Neural-network predictions (not calculations)

RbBaLi2CaBr7 [R3, rhombohedral] by ML-r2SCAN with spin–orbit coupling -> energy separation of the spin-split valence bands 1.28 meV
lithium molybdate [R-3, rhombohedral] by ML-r2SCAN with spin–orbit coupling -> energy separation of the spin-split valence bands 0.00 meV
Rb2Tl4TcRuO8 [I-42m] by ML-r2SCAN with spin–orbit coupling -> energy separation of the spin-split valence bands 1.18 meV
TlAlCr2O8 [P-3m1] by ML-r2SCAN with spin–orbit coupling -> energy separation of the spin-split valence bands 0.00 meV
Y3Ag3ZrS8 [R-3m, rhombohedral] by ML-r2SCAN with spin–orbit coupling -> energy separation of the spin-split valence bands 0.00 meV
LiRhSnO4 [Imma] by ML-r2SCAN with spin–orbit coupling -> energy separation of the spin-split valence bands 0.00 meV
Rb2GeH6 [Fm-3m, cubic] by ML-r2SCAN with spin–orbit coupling -> energy separation of the spin-split valence bands 0.00 meV
Ba16Sr8FeAs7N10 [P2_12_12_1, orthorhombic] by ML-r2SCAN with spin–orbit coupling -> energy separation of the spin-split valence bands 0.02 meV
K7Nb(SO4)6 [R-3] by ML-r2SCAN with spin–orbit coupling -> energy separation of the spin-split valence bands 0.00 meV
H10C3SeN8O2 [P-1, triclinic] by ML-r2SCAN with spin–orbit coupling -> energy separation of the spin-split valence bands 0.00 meV
InH27C35O5 [Cmm2, orthorhombic] by ML-r2SCAN with spin–orbit coupling -> energy separation of the spin-split valence bands 0.01 meV
Li2MgSiS4 [Pmn2_1, orthorhombic] by ML-r2SCAN with spin–orbit coupling -> energy separation of the spin-split valence bands 0.01 meV